Formula & Theory & Remark & Static dielectric constant \\
\hline
amorphous Hf42Si28La15Ti15 oxide & ML-r²SCAN & a learned potential made the glass & 15 \\